Surrogate-model predictions

ML-predicted HSE06 run on wurtzite GaN, nearest-neighbor pair of a Cr_i interstitial and interstitial Cr finished: binding energy for Cr_i(0) + Cr_i(+1) → Cr_i–Cr_i(+1) = 1.29 eV
ML-predicted HSE06 run on rutile TiO2, one S atom in place of a host O atom and the H interstitial side by side finished: binding energy (positive if they attract) (between neutral defects) = -0.04 eV